Task: estimate the ML-r2SCAN result for CaEu2TeO6 (R-3).
Answer: static dielectric constant κ 18.7

Q: What does ML-r2SCAN give for the tetragonal TaZr3Cu4(101) surface (I4/mmm)?
A: The WF is 3.73 eV.